Surrogate-model predictions

At the ML-estimated r²SCAN+rVV10 level, a PtSn2 (111) (Fm-3m)/ScAs (100) (Fm-3m) junction shows a separation work of 0.9 J m⁻².

At the ML-estimated r²SCAN+rVV10 level, Pm-3m YbIn(111) on F-43m ZnS(110) (remark: this method failed a lab check: work of separation) shows a separation work of 1.16 J m⁻².

According to ML-estimated r²SCAN+rVV10, CuAu(101) on CaO(001) (rock salt structure) (remark: this method failed a lab check: a work of adhesion's change between two substrates) has an ideal work of separation (W_sep) of 0.88 J m⁻².

According to ML-estimated r²SCAN+rVV10, a Ca2Sn (001) (Pnma)/GaN (10-10) (P6_3mc) junction has a separation work of 1.45 J m⁻².

According to ML-estimated r²SCAN+rVV10, the valentinite-structured Sb2O3 (100)–Al3Sc (111) interface (remark: this method failed a lab check: a work of adhesion's change between two substrates) has an ideal work of separation (W_sep) of 0.48 J m⁻².

At the ML-estimated r²SCAN+rVV10 level, a TaN (10-10) (P-62m)/BaMoO3 (111) (Pm-3m) junction shows a separation work of 4.53 J m⁻².

At the ML-estimated r²SCAN+rVV10 level, a CaAg (010) (Cmcm)/LaZn (111) (Pm-3m) junction shows a separation work of 1.43 J m⁻².

According to ML-estimated r²SCAN+rVV10, a Co2MnSi (111) (Fm-3m)/ZrGe (001) (Pnma) junction has a separation work of 4.08 J m⁻².

At the ML-estimated r²SCAN+rVV10 level, an YSi2 (001) (I4_1/amd)/BaHCl (101) (P4/nmm) junction (remark: this method failed a lab check: work of separation) shows a separation work of 0.47 J m⁻².

According to ML-estimated r²SCAN+rVV10, the fluorite-structured PbF2 (111)–Pt (001) interface (remark: this method failed a lab check: a work of adhesion's change between two substrates) has an ideal work of separation (W_sep) of 0.85 J m⁻².

According to ML-estimated r²SCAN+rVV10, a PdCoO2 (01-12) (R-3m)/LuMg (110) (Pm-3m) junction has a separation work of 3.8 J m⁻².

At the ML-estimated r²SCAN+rVV10 level, Ga(010) on SnO2(101) (rutile structure) (remark: this method failed a lab check: a work of adhesion's change between two substrates) shows an ideal work of separation (W_sep) of 2.03 J m⁻².

According to ML-estimated r²SCAN+rVV10, P63/mmc Zr2InN(10-10) on I41/amd ThSiO4(110) (remark: this method failed a lab check: work of separation) has a separation work of 1.02 J m⁻².

According to ML-estimated r²SCAN+rVV10, the tugarinovite-structured WO2 (111)–Cr (110) interface (remark: this method has passed no lab check, and failed one on pairs that react) has an ideal work of separation (W_sep) of 2.92 J m⁻².

According to ML-estimated r²SCAN+rVV10, Pm-3m HoMg(110) on Pm-3m ScRh3(100) has a separation work of 4.21 J m⁻².

According to ML-estimated r²SCAN+rVV10, P63/mmc Zr(10-11) on I4/m Ba2CaWO6(112) (remark: this method failed a lab check: work of separation) has a separation work of 2.55 J m⁻².